ML-r²SCAN with HSE06 band edges gives CrP2 deposited on AlP(001) (remark: this method failed a lab check) an electron barrier height of 0.79 eV.
ML-r²SCAN with HSE06 band edges gives YIr deposited on AlN(000-1) (remark: this method failed a lab check) an electron barrier height of 2.71 eV.
ML-r²SCAN with HSE06 band edges gives La3S4 deposited on ZnS(001) (remark: this method failed a lab check) an electron barrier height of 0.88 eV.
ML-r²SCAN with HSE06 band edges predicts that HfIr3 deposited on Si(111) (remark: this method failed a lab check) has an electron barrier height of 0.56 eV.
ML-r²SCAN with HSE06 band edges gives HfRu deposited on Ge(100) (remark: this method failed a lab check) an electron barrier height of 0.47 eV.
ML-r²SCAN with HSE06 band edges predicts that LaS on ZnO(000-1) (remark: this method failed a lab check) has an electron barrier height of 0.25 eV.
ML-r²SCAN with HSE06 band edges predicts that TiSi2 on SiGe(001) (remark: this method failed a lab check) has an electron barrier height of 0.64 eV.
ML-r²SCAN with HSE06 band edges gives HfAl3 deposited on ZnSe(001) (remark: this method failed a lab check) an electron barrier height of 0.77 eV.